All values below are estimates from a machine-learned model of what the named method would give, not calculations or measurements. Some random noise has been added.

For the pair binding energy (energy of the isolated neutral defects minus that of the neutral pair) for Hf substituting for Ge adjacent to substitutional Zn on the Si site in SiGe (F-43m), the ML-HSE06 value is 0.9 eV.
For substitutional Be on the Si site in the first coordination shell of the O-on-Si substitution in silicon, the binding energy (neutral pair relative to its separate neutral parts, positive if bound) expected from ML-HSE06 is about 1.63 eV.
Next is a single Co adatom immediately neighbouring an adsorbed Ta atom in monolayer MoS2, where ML-HSE06 puts the association energy (energy released on pairing, with all species neutral) at 0.49 eV.
Method: ML-r2SCAN; property: energy of segregation (dopant at the optimal interface site minus dopant in the semiconductor); structure: the Se_Si substitutional defect at the Si(001) face beneath a layer of amorphous Y0.8Sr0.2O1.4 (remark: an idealized interface; a learned potential made the glass); value: -1.14 eV.
The sequential binding energy (energy with which the preformed neutral cluster holds one further neutral interstitial) obtained with ML-HSE06 for the Ru interstitial held at a vacancy with four Ge on neighbouring lattice sites in Si is 3.45 eV.
For a system consisting of a vacant O site directly beside Pd on the N sublattice in orthorhombic Si2N2O, the ML-HSE06 binding energy (energy released when two neutral defects form a neutral pair) is 2.1 eV.
Q: What is the ML-HSE06 binding energy of the added interstitial for the defect in Ge (Fd-3m) made by adding an extra B atom between lattice sites to a complex of one vacancy and two As on adjoining lattice sites (remark: all defects neutral)? A: 4.2 eV.
The ML-HSE06 functional places the capture energy (drop in energy on adding one neutral interstitial to the neutral cluster) for interstitial S trapped by the vacancy-centred SnV cluster in silicon at 4.5 eV.
